Estimated by a model fitted to DFT

Crystal & Method & Remark & Work of separation [J/m²] \\
\hline
P63/mmc Ta4AlC3(0001) grown on Pm-3m TmIn3(110) & surrogate r²SCAN+rVV10 & - & 3.05 \\
Pm-3m NiAl(110) grown on C2/m BiSe2(100) & surrogate r²SCAN+rVV10 & this method failed a lab check: work of separation & 1.55 \\
Im-3m Ta(100) grown on F-43m ZnSe(110) & surrogate r²SCAN+rVV10 & this method failed a lab check: work of separation & 2.38 \\
P6/mmm ThIr5(11-21) grown on Im-3m W(111) & surrogate r²SCAN+rVV10 & - & 5.18 \\
P63/mmc Os(10-10) grown on Cmcm TiSi2(021) & surrogate r²SCAN+rVV10 & - & 4.5 \\
Fm-3m Ag(111) grown on Fm-3m Xe(100) & surrogate r²SCAN+rVV10 & this method failed a lab check: work of separation & 0.22 \\
P3121 AlAsO4(0001) grown on P-3m1 BaMg2Sb2(0001) & surrogate r²SCAN+rVV10 & - & 1.61 \\
Pm-3m LiTl(110) on Cmcm Zr3AlN(001) & surrogate r²SCAN+rVV10 & - & 1.91 \\